compound & space group & system & theory & remark & midgap formation energy [eV] \\
\hline
Al4V2O11 & P-1 & Mn on V's site, in the growth that favours it most & ML-r2SCAN with HSE06 band edges & further charges may be stable & 1.62 \\